2L-MoCdTeO6
functional: ML-r2SCAN+rVV10
remark: this method failed a lab check
energy per unit area required to separate the layers: 0.552 J m-2

Pb3NiLaCa4O12 [P-3]
functional: ML-HSE
estimated bandgap: 0.42 eV

SrH9C4I3O16 [P2]
functional: ML-r²SCAN
high-frequency dielectric constant: 2.95

junction between strontium hafnate and Sr0.5Ca0.5HfO3 on NdGaO3(001)
functional: an ML model of a dielectric-dependent hybrid + SOC
remark: this method failed a lab check
hole barrier from the first layer into the second layer: 0.00 eV

Yb3Ge5 on diamond(111)
functional: ML-r²SCAN
areal energy density of the interface: 3.55 J m-2

Al2GaSb3 [Cc]
functional: ML-r2SCANh
estimated bandgap: 1.70 eV

Ni8Pb2V [C2/m]
functional: ML-r²SCAN
formation energy per atom: 0.05 eV/atom

orthorhombic silver thioarsenate (010) on a hexagonal CaAgAs(10-10) substrate
functional: ML-r2SCAN+rVV10 with HSE06 band edges
hole barrier from the film into the substrate: -1.37 eV